Output of a DFT surrogate for possibly hypothetical materials (not simulated directly):

According to ML-r2SCAN+rVV10 and r2SCAN, tetragonal InSiS [No. 112] has a Fröhlich coupling constant α for electrons of 0.32.